Output of a DFT surrogate for known or invented materials (not first-principles results).

When TiCuTeO6 [C2/c] is calculated with ML-DFT-r2SCAN, the estimated Eg is 1.17 eV.